A fitted model's guesses for known or invented materials (not calculations)

According to ML-r2SCAN meta-GGA, K$_2$AuAsS$_4$ (R3m) (at 300 K) has an isotopically pure lattice thermal conductivity of 0.5 W/(m K). According to ML-r²SCAN+U, Mg$_6$Ni$_2$SO$_7$ (P-1) (at 300 K) has an isotopically pure lattice thermal conductivity of 14 W/(m K). According to ML-r2SCAN meta-GGA, AgBiOF2 (Cmcm) (at 300 K) has an isotopically pure lattice thermal conductivity of 1.8 W/(m K). At the ML-r2SCAN meta-GGA level, YEr(BO$_3$)$_2$ (R-3) (at 300 K) shows an isotopically pure lattice thermal conductivity of 7 W/(m K).